Rough figures, taken from calculations and perturbed at random.

Evaluating the E(+2/+3) - E_VBM for the N-F pair (NO–FO) in cubic Sc2O3 with approximate hybrid DFT (HSE06) gives about 0.94 eV.
Method: approximate PBE0; property: E(−2/0) - E_VBM; structure: the Hf-C pair (HfSi–CSi) in alpha-quartz SiO2 (P3221) (remark: C_Si–Hf_Si(-2) can rearrange into a lower defect; C_Si–Hf_Si(-2) has rearranged away from the named sites; the host may rearrange around C_Si–Hf_Si(-2); C_Si–Hf_Si can rearrange into a lower defect); value: 7.4 eV.
For the CBM of GaSe relative to GeH for a bilayer with GaSe on top of GeH, the approximate r2SCAN+rVV10 with HSE06 band edges value is 0.25 eV.
For the VBM of Y2Ti2O7 relative to GeS for cubic Y2Ti2O7 (110) deposited on orthorhombic GeS (001), the approximate r2SCAN+rVV10 with HSE06 band edges value is -3.7 eV.
For Ga on Si's site next to Ga on Si's site in diamond cubic Si (Fd-3m), approximate DFT (r2SCAN) gives the minimum energy found with respect to the nearest pair for charge -2 and defect–defect distance 3.85 Å as about -0.24 eV.
The approximate hybrid DFT (HSE06) prediction for the Eb (positive if bound) for neutral defects of the Pt-B pair (PtSi–BSi) in Si is 0.4 eV.
Next is Ta-vacancy-assisted migration of Ta-site Si in rock-salt TaC (remark: The lowest form has the vacancy as far from the guest as the definition allows, so they may repel, and be kept together only by the definition), where approximate DFT (r2SCAN) puts the migration barrier in all three dimensions at about 4.90 eV.
According to approximate hybrid DFT (HSE06), the E(−3/−1) - E_VBM for the H-Mg pair (H_i–Mg_Hf) in ZrHfO4 (Pc, an ordered alloy) equals 4.5 eV.
The segregation energy relative to bulk silicon that approximate DFT (r2SCAN) assigns to a substitutional Se impurity (Ge or Si site) at the Si0.75Ge0.25-on-Si(110) interface (0.6×10¹⁴ per cm²) (remark: the alloy is an ordered stand-in) is -0.10 eV.
The approximate hybrid DFT (HSE06) number for the Eb (positive if bound) for neutral defects of Ga on Ge's site next to a vacancy of O in rutile GeO2 (P42/mnm) is 2.76 eV.
Property: Eb (positive if bound) for C_O[−1] + Zr_Si[0] -> (C_O-Zr_Si)[−1]; system: the Zr-C pair (ZrSi–CO) in alpha-quartz SiO2 (P3221) (remark: C_O–Zr_Si(-1) has rearranged away from the named sites); approximate hybrid DFT (HSE06) value: about 0.46 eV.
